Values estimated by a neural network for real and hypothetical materials (not first-principles results).

When a (022̄1)-oriented Mg₁₈Co₁₂Sn₅Rh₁₀ surface (space group R3̄m, No. 166) is calculated with ML-r2SCAN, the E_vac − EF is 3.85 eV.

When glassy Hf₀.₆Ga₀.₃Ti₀.₁O₁.₈₅ is calculated with ML-r2SCAN+rVV10 (remark: a learned potential made the glass), the tensile modulus is 136 GPa.

When SiO₂ (101) (α-cristobalite structure) with a Re (0001) overlayer is calculated with ML-r2SCAN+rVV10 (remark: this method failed a lab check), the W_sep is 0.41 J m⁻².

We ran ML-r2SCAN on amorphous SiO2/HfO2 with an oxide layer of 75% Ge and 25% Ca (remark: a learned potential made the glass; this method failed a lab check; the HfO2 is largely crystalline) and found that its shift in threshold voltage is -0.295 V.

We ran ML-r2SCAN+rVV10 on glassy Sn₀.₆₁In₀.₁₇Te₀.₀₇S₀.₁₅ (remark: a learned potential made the glass) and found that its energy of formation ΔEf is -0.05 eV/atom.

When the interface of GaSb with MgTe₀.₅₆₂₅S₀.₄₃₇₅ on a (001) GaSb substrate is calculated with ML-HSE06 + spin-orbit coupling (remark: this method failed a lab check), the CBM of the second layer relative to the first layer is 0.59 eV.

We ran an ML model of a learned potential on amorphous Ge23Se54Te23 and found that its volumetric mass density is 4.38 g/cm3.

When the Mo₃Ti–SiO₂ interface is calculated with ML-r2SCAN (remark: a learned potential made the glass; this method failed a lab check), the effective work function is 3.96 eV.

When BaLaMgNbO₆ (space group F4̄3m, No. 216) is calculated with ML-r2SCAN, the static k value is 45.9.

When a (211)-oriented Y₂MnCuC surface (space group P4/mmm, No. 123) is calculated with ML-r2SCAN, the surface energy γ is 1.50 J m⁻².

We ran ML-HSE06 + spin-orbit coupling on the interface of AlSb with Al₀.₂₅In₀.₇₅P on a (110) AlSb substrate (remark: this method failed a lab check) and found that its VBM of the first layer relative to the second layer is 0.41 eV.

When glassy Te₀.₇₂Se₀.₂₈ is calculated with ML-r2SCAN+rVV10 (remark: a learned potential made the glass), the volumetric mass density is 5.45 g/cm3.

We ran ML-r2SCAN on the (01-18) surface of PuGa3 (space group R-3m) and found that its E_vac − EF is 3.75 eV.

We ran ML-r2SCAN+rVV10 on a dilute La solute in Te (space group C2/m) and found that its impurity solution energy relative to its pure element is -3.36 eV.

We ran ML-r2SCAN+U, with HSE06's ε∞ on Gd₂Ge₂O₇ (gadolinium pyrogermanate) (space group I4₁/a, No. 88) and found that its static k value is 14.4.

When the CdZnTe₂ (001)–PtBi interface is calculated with ML-r2SCAN, the interfacial energy is 0.53 J m⁻².

We ran ML-r2SCAN on glassy Ti₀.₀₆B₀.₁₅N₀.₇₉ (remark: a learned potential made the glass) and found that its volumetric mass density is 2.92 g/cm3.

We ran ML-r2SCAN on a (101̄7)-oriented Pd₃Cs₂S₂ surface (space group R3̄m, No. 166) and found that its E_ads(S) from r2SCAN is -0.97 eV.

We ran ML-r2SCAN+rVV10 on glassy Al₀.₈₇Ge₀.₁₃O₁.₅₆₅ (remark: a learned potential made the glass) and found that its volumetric mass density is 3.47 g/cm3.

We ran ML-r2SCAN on a (110)-oriented La₂FePdN surface (space group Ima2, No. 46) and found that its E_vac − EF is 2.54 eV.

We ran ML-r2SCAN with HSE06 band edges on Ti3Cu4 on CdS(10-10) (remark: this method failed a lab check) and found that its ΦBn is 0.09 eV.

When a cubic TiRe (110)/cubic Ag (111) junction is calculated with ML-r2SCAN+rVV10 (remark: this method failed a lab check), the W_sep is 3.17 J m⁻².

When a (110)-oriented SrBr₃SbSi surface (space group Pmn2₁, No. 31) is calculated with ML-RPBE, the OH adsorption energy (RPBE) is -0.12 eV.

We ran ML-r2SCAN on Cu₃VSe₄ (copper vanadium selenide) (space group P4₃32, No. 212) and found that its κL (avg., isotopically pure, 300 K, r2SCAN-BTE) is 5.9 W/(m K).